ML estimates

ML-HSEsol run on Rh2GeGaTe2 (space group P2_1, No. 4) finished: predicted band gap = 0.0 eV
ML-r²SCAN run on Zn5Fe16B35Pd20 (space group Amm2), neutral Fe vacancy, Fe-rich finished: defect formation enthalpy ΔH_f = 0.9 eV
ML-r²SCAN run on K4CdP2 (space group R-3m), (10-14) surface finished: surface energy = 0.2 J m-2
ML-r²SCAN run on CuLaSe2 (space group P3m1, No. 156), (10-10) surface plane finished: ionization energy = 5.0 eV
ML-r²SCAN+rVV10 run on Zn2BaGe6N10 (space group P-1, No. 2) finished: average electron effective mass = 0.26 m0
ML-r²SCAN run on Ni5HfAs (space group P4/mmm, No. 123) (remark: without LO-TO splitting) finished: maximum zone-center phonon frequency (no LO-TO splitting) = 290 cm-1
ML-r²SCAN+D3 run on amorphous As15Ga10Si4Se71 (remark: a learned potential made the glass) finished: energy of formation = -0.2 eV per atom
ML-r²SCAN+rVV10 run on Co (0001)/CaO (110) (rock salt structure) stack (remark: this method failed a lab check) finished: work of interfacial separation per unit area = 1.7 J m-2
ML-r²SCAN run on Bi2Ni2ZnMg (space group R-3m, No. 166) finished: average linear thermal expansivity at T = 300 K = 17 ppm/K
ML-r²SCAN with HSE06 band edges run on Tb2OS2 (space group P21/c), O vacancy, in the growth that favours it most (remark: further charges may be stable) finished: E_form (E_F at midgap) = 0.6 eV
ML-r²SCAN run on Sr3CaCl4F4 (space group P4mm), (001) surface finished: ionization energy = 8.1 eV
ML-r²SCAN run on amorphous Hf55Co38Nb7 (remark: a learned potential made the glass; the modulus is about 15% above a fully relaxed glass's) finished: modulus of elasticity in tension = 101 GPa
an ML model of a dielectric-dependent hybrid+SOC run on Ba0.5Sr0.5Zr0.25Sn0.75O3/PbHfO3 interface, pseudomorphic on PbZr0.5Ti0.5O3(001) (remark: this method failed a lab check) finished: E_v(Ba0.5Sr0.5Zr0.25Sn0.75O3) - E_v(PbHfO3) = -1.4 eV
ML-r²SCAN+U run on WReBeLiO8 (space group P-43m, No. 215) finished: K_0 = 45 GPa
an ML model of the study of a defect (r²SCAN, against HSE06's band edges) run on pyrite-type SiN2, Te incorporated on the N sublattice (remark: further charges may be stable) finished: E_form (mid-gap Fermi level, growth conditions favoring the defect) = 8.7 eV
ML-r²SCAN+rVV10 run on amorphous Te70Nb24Zr6 oxide (remark: a learned potential made the glass) finished: modulus of elasticity in tension = 54 GPa